These calculated values have been blurred a little, so none is exact.

For bromine hopping between interstitial positions in GaAs (F-43m, zinc-blende, 1- charge state), we find the approximate HSE06 energy barrier for three-dimensional migration to be 0.55 eV.
The approximate r²SCAN (Ansatz, unrelaxed, k points: 2, spin orbit: False) number for the electron barrier height shift of the Sn dopant occupying void site 1, surrounded by 4 Ti and 5 Si atoms, in the film of amorphous-Ti0.50Si0.50-on-Si contact sample 23 is about 0.02 eV.
For a system consisting of the interface of PbZr0.75Sn0.25O3 with BiInO3, pseudomorphic on PbZr0.75Sn0.25O3(001), the approximate dielectric-dependent hybrid+SOC valence band discontinuity ΔEv (positive if higher in PbZr0.75Sn0.25O3) is 0.19 eV.
The predicted ΔE relative to the closest pair (lowest found, q = +2, d = 4.5 Å) for O on N's site next to S on N's site in wurtzite GaN (P63mc), using approximate r2SCAN, is about -0.1 eV.
Property: ΦBn; system: a film of ErAs on CdZnTe2(001) (remark: this method failed a lab check: a barrier's change between two contacts on one III–V crystal; this method failed a lab check: a barrier's change between two nitrides or other such compounds on Si or Ge; 4f levels left out); approximate r²SCAN with HSE06 band edges value: 1.29 eV.
Turning to Mg on B's site next to O on N's site in h-BN (P63/mmc), the approximate PBE0 (+/0) thermodynamic transition level above the valence band edge amounts to 1.67 eV.
Density functional theory with approximate r²SCAN+rVV10 with HSE06 band edges puts the valence band discontinuity ΔEv (positive if higher in MoSe2) for Mg(OH)2/MoSe2 bilayer (remark: this method failed a lab check: barrier for holes) at -0.31 eV.
Applied to SiO2(100) (P4_12_12) grown on RbN3(112), approximate r²SCAN+rVV10 with HSE06 band edges gives the conduction band discontinuity ΔEc (positive if higher in SiO2) as about -0.36 eV.
The approximate HSE06 functional places the (0/-) thermodynamic transition level above the valence band edge for the Cl_i–S_Si center in Si-I (remark: the host may rearrange around S_Si–Cl_i(-1); at or just beyond a band edge in HSE06) at about 1.78 eV.
If you need the upper bound to the energy barrier for migration in three dimensions for Zr migration by the interstitial mechanism in HfO2 (P21/c, monoclinic, charge +4), approximate r2SCAN gives about 2.27 eV.
